Estimates, from a fitted model

# ML-estimated static dielectric constant
TiSe₃O₈ is 33.6
Ga2Fe2Te3O14 is 13.9
CaFI is 8.3
orthorhombic AgTa₀.₂Nb₀.₈O₃ (Pbcm, no. 57) is 207
PbSn₀.₆Ti₀.₄O₃ is 690
PrScTe₃ is 21.8
BaTi₂FeO₆ is 51
Ba2CuLa2O6 is 26.0
Sn₀.₈₅Cd₀.₁₅O₂ is 12.1
Rb₂Li₂GeO₄ is 8.2
MgB2S4 is 8.4
SrNd2O4 is 22.0
Mn5Nb4O15 is 20.6
Rb₂NbCo₂Bi₃O₁₁ is 25.2
HgLaBO₄ is 14.2
DyZrTaO₆ is 25.4
P2SO6 is 5.1
Ca₂MgGe₂O₇ is 12.8
Ca₅La₃Ta₃Nb₂O₂₂ is 37.1
SrSnS3 is 16.7
ErTaFe2O6 is 21.9
Ti₀.₂₅Zr₀.₂₅Hf₀.₂₅Sn₀.₂₄₂₅C₀.₀₀₇₅O₂ is 26.9
Ca₂Bi₂TeBr₂O₆ is 15.3
SrSi2(BSe4)2 is 9.8
Ba₃Ta₃ClS₁₀ is 30.9
PbTi₀.₃Sn₀.₇O₃ is 328
Ni₃(PS₄)₂ is 7.9
KMoPO6 is 10.6
Zn4Fe6O13 is 14.9
AuF₆ is 3.91
Ba₂LaTaO₆ is 39.7
Sm₂MgSnO₆ is 16.8